# Neural-network predictions

Calculations on SrCa2O3 [No. 71] with ML-r2SCAN+U yield a S-wave velocity VS of 4.23 km s⁻¹.